Properties predicted by machine learning for materials that may not exist (not first-principles results).

We ran ML-r²SCAN on Ba$_4$La$_2$Mg$_4$Ag$_9$ in I4/mmm and found that its shear modulus is 13.6 GPa. We ran ML-r²SCAN on KHf2(AsO4)3 in R-3c and found that its shear modulus is 43.3 GPa.